Approximate values from a learned model for real and hypothetical materials (not calculations)

ML-r2SCAN with HSE06 band edges run on interface between RuSb and AlN(10-10) (remark: this method failed a lab check) finished: φBn = 2.98 eV
ML-HSE06 hybrid DFT run on Mg2HgTe3 (Imm2, no. 44) finished: high-frequency dielectric constant = 6.39